- tetragonal Ga4 Ir2 K1 Pt1(113) slab [P4mm]: an ML model of the study of adsorption in HSE06+D4 (starting from r2SCAN's structures) HSE06+D4 adsorption energy of oxygen 0.07 eV
- orthorhombic germanium disulfide (GeS2) [Fdd2], (110) slab: an ML model of the study of adsorption in HSE06+D4 (starting from r2SCAN+rVV10's structures) adsorption energy E_ads of CO calculated using HSE06 with the D4 dispersion correction -0.28 eV
- tetragonal H5 K3 Pd1(201) slab [P4/mbm]: an ML model of the study of adsorption in HSE06 (starting from r2SCAN's structures) E_ads(F) from HSE06 -0.16 eV
- Hf4B2AsTe [Pmma], (001) surface: ML-RPBE ΔE_CH3* (RPBE) 0.45 eV
- tetragonal Bi1 Pd12 Sr3(001) slab [P4/mmm]: ML-r2SCAN CH3 adsorption energy using the regularized-restored SCAN (r²SCAN) functional 0.45 eV
- monoclinic B5 Ru2(20-1) slab [C2/c]: ML-BEEF-vdW, on RPBE's structures ΔE_ads of S* (DFT, BEEF-vdW) -1.24 eV
- CrRh8Pt2 [C2/m], (100) surface: an ML model of the study of adsorption in HSE06+D4 (starting from r2SCAN's structures) HSE06+D4 adsorption energy of nitrogen -0.88 eV
- rhombohedral C1 P3 S4 Sc8(01-12) slab [R-3m]: ML-RPBE H adsorption energy (RPBE) 0.00 eV
- cubic Ga1 Ru2 Sb1(110) slab [Fm-3m]: ML-RPBE N adsorption energy (RPBE) 0.47 eV
- tetragonal Ta3 Ti2 Y1(001) slab [P4/mmm]: ML-r2SCAN OH adsorption energy using the regularized-restored SCAN (r²SCAN) functional -2.40 eV
- trigonal C1 Nb2 Sn3(11-20) slab [P-3m1]: ML-RPBE N adsorption energy (RPBE) -0.60 eV
- monoclinic Au5 Ba5 Sr1(001) slab [C2/m]: an ML model of the study of adsorption in HSE06 (starting from r2SCAN's structures) E_ads(H) from HSE06 -0.41 eV
- orthorhombic Au4 Ge1 P1(001) slab [Pnma]: ML-r2SCAN Ead of H using r²SCAN -0.10 eV
- La6SnTe5 [P-3m1], (01-14) surface: an ML model of the study of adsorption in HSE06+D4 (starting from r2SCAN+D4's structures) HSE06+D4 adsorption energy of hydrogen -0.15 eV
- CoNiGaAs [Pmn21], (132) surface: an ML model of the study of adsorption in HSE06+D4 (starting from r2SCAN's structures) HSE06+D4 adsorption energy of chlorine -1.28 eV
- rhombohedral Ca3 Mg2 P4 Sr1(01-12) slab [R3c]: ML-RPBE H adsorption energy (RPBE) 0.33 eV